Estimates, from a fitted model

# ML-estimated fundamental band gap [electron-volts]; ML-estimated formation enthalpy [eV/atom]; ML-estimated thermal conductivity [W/(m K)]; ML-estimated static dielectric constant; ML-estimated Debye temperature [K]
ZrGaO3F | 5.3 -3.2 4.20 14.8 525
TmSiAgS4 | 2.9 -1.2 0.98 11.9 264
Ga0.71In0.29P0.81Sb0.19 | 1.6 -0.39 6.5 13.0 345
Ba3MgSe7 (space group Imm2, No. 44) | 1.9 -1.5 0.69 11.2 195
Ba2Sb2S5 (space group P2_1/c, No. 14) | 2.1 -1.3 0.92 23.1 202
Sn0.99Ge0.01Se | 0.9 -0.45 1.47 34.5 190
SrBr1.8Tm0.2 | 3.0 -2.3 0.55 8.4 170
NiY2O4 | 3.4 -3.1 3.62 18.9 443
K3Nb2GeSe11 | 1.5 -0.8 0.78 11.2 173
Cu2Zn0.3Cd0.7SnS4 | 1.4 -0.54 2.92 10.9 280
Cs4Cu3Bi9Se17 | 0.45 -0.55 0.435 43.3 164
KSnAs0.9P0.1 | 0.70 -0.45 1.47 12.8 218
Zn3.93GaSn1.07O7 | 3.1 -1.9 9.2 9.5 435
Li6SeI4 | 4.5 -1.4 0.96 9.8 208
Co(InSe2)2 | 1.3 -0.56 2.17 11.6 194
Ni0.1Na0.9SnP | 0.9 -0.38 1.61 17.3 254
LaS5P3 | 2.8 -0.9 1.66 11.5 269
Gd0.7Sm0.3PbS3 | 1.3 -1.4 0.65 47.9 228
GdSeCl7 | 3.4 -1.4 0.88 5.8 162
KYSi2O6 | 6.9 -3.3 2.98 7.6 488
Cd6P5 | 0.8 -0.19 2.10 20.3 234
La2Tl3As11Pb3O26 | 2.9 -1.6 1.03 18.5 239
SrSb3Te6 | 0.44 -0.45 0.77 88 169
Co0.1Fe1.9O3 (space group R-3c) | 2.1 -1.7 8.9 22.7 579